Ac4O4Se3 in Amm2, at 300 K; ML-r²SCAN; isotopically pure lattice thermal conductivity 4.4 W/mK